Estimated by a model fitted to DFT

## P42/mnm MoO2(100) on P-4m2 Ga2AsP(100) [zincblende (110)]
ML-estimated r²SCAN+rVV10 results
remark: this method failed a lab check: work of separation
W_sep: 0.6 J m-2

## I4/mcm Hf2Ge(211) on P212121 GeF2(011)
ML-estimated r²SCAN+rVV10 results
remark: this method failed a lab check: work of separation
W_sep: 1.8 J m-2

## P63mc MoN(11-20) on F-43m GaP(110)
ML-estimated r²SCAN+rVV10 results
remark: this method failed a lab check: work of separation
W_sep: 1.9 J m-2

## Pnma TiSi(210) on Fm-3m AgBr(111)
ML-estimated r²SCAN+rVV10 results
remark: this method failed a lab check: work of separation
W_sep: 1 J m-2

## ZrS(001) covered by Ag(100)
ML-estimated r²SCAN+rVV10 results
W_sep: 0.9 J m-2

## Au(100) covered by MoC(11-20)
ML-estimated r²SCAN+rVV10 results
W_sep: 3 J m-2

## Ir(111) covered by PrPt2(111)
ML-estimated r²SCAN+rVV10 results
W_sep: 4.2 J m-2

## CuS(0001) covered by TiGe2(010)
ML-estimated r²SCAN+rVV10 results
W_sep: 1.2 J m-2

## CrB4(100) covered by Ta3B2(111)
ML-estimated r²SCAN+rVV10 results
W_sep: 5.5 J m-2

## Pm-3m PrHg(100) on Fd-3m YRh2(100)
ML-estimated r²SCAN+rVV10 results
W_sep: 3.6 J m-2

## Ag3PO4(110) covered by BaF2(110)
ML-estimated r²SCAN+rVV10 results
W_sep: 0.8 J m-2

## Na(111) covered by PaIr3(111)
ML-estimated r²SCAN+rVV10 results
W_sep: 1.9 J m-2

## PdTe(10-10) covered by BaAg2(011)
ML-estimated r²SCAN+rVV10 results
W_sep: 1.5 J m-2

## Bi2O2Se(101) covered by Li3As(10-10)
ML-estimated r²SCAN+rVV10 results
W_sep: 0.9 J m-2

## I4/mmm In(110) on Cmcm CrB(111)
ML-estimated r²SCAN+rVV10 results
W_sep: 2 J m-2

## ThSe(100) covered by Ir(100)
ML-estimated r²SCAN+rVV10 results
W_sep: 3.7 J m-2

## ZrGe2(010) covered by LaMg3(110)
ML-estimated r²SCAN+rVV10 results
W_sep: 2.6 J m-2

## IrO2(101) covered by ZrB2(11-20)
ML-estimated r²SCAN+rVV10 results
W_sep: 4.2 J m-2

## Ti3O(0001) covered by Ti(10-10)
ML-estimated r²SCAN+rVV10 results
W_sep: 4.3 J m-2

## SrGeTeO6(11-20) covered by PtTe(0001)
ML-estimated r²SCAN+rVV10 results
remark: this method failed a lab check: work of separation
W_sep: 0.7 J m-2

## YPt3(100) covered by TiGe2(111)
ML-estimated r²SCAN+rVV10 results
W_sep: 3.7 J m-2

## TiSb2(110) covered by Pt3Ge(101)
ML-estimated r²SCAN+rVV10 results
W_sep: 2.9 J m-2

## CoAl(110) on ZnTiO3(10−14) (ilmenite structure)
ML-estimated r²SCAN+rVV10 results
remark: this method failed a lab check: a work of adhesion's change between two substrates
W_sep: 1.8 J m-2

## SnO(001) covered by Pt2Ge(10-10)
ML-estimated r²SCAN+rVV10 results
remark: this method failed a lab check: work of separation
W_sep: 1.5 J m-2

## CuZn(110)/PbF2(111) stack
ML-estimated r²SCAN+rVV10 results
remark: this method failed a lab check: a work of adhesion's change between two substrates
W_sep: 0.6 J m-2

## hexagonal GaN(11-20) covered by MgB2(10-10)
ML-estimated r²SCAN+rVV10 results
remark: this method failed a lab check: work of separation
W_sep: 2.5 J m-2

## P-6m2 NbN(10-10) on P63/mmc Nb2GaC(10-10)
ML-estimated r²SCAN+rVV10 results
W_sep: 1.9 J m-2

## CaUO4(01-12) covered by CrB(111)
ML-estimated r²SCAN+rVV10 results
remark: this method failed a lab check: work of separation
W_sep: 1.6 J m-2

## Ca(111)/Sn-terminated Zr2SnC(0001) stack
ML-estimated r²SCAN+rVV10 results
remark: this method has passed no lab check, and failed one on pairs that react
W_sep: 2.4 J m-2

## Fm-3m Pt(100) on Pnma LaRhO3(110)
ML-estimated r²SCAN+rVV10 results
remark: this method failed a lab check: work of separation
W_sep: 2.4 J m-2

## Nb(110) covered by CaAg(001)
ML-estimated r²SCAN+rVV10 results
W_sep: 2 J m-2

## Sr2PdO3(001) covered by MoO3(100)
ML-estimated r²SCAN+rVV10 results
W_sep: 0.8 J m-2